Surrogate-model predictions

Crystal & Space group & Case & Theory & Kinetic barrier to long-range diffusion [eV] \\
\hline
SiC & P63mc & +3 state of Lu(C) diffusing via V(C), 4H & ML-predicted HSE06 & 4.98 \\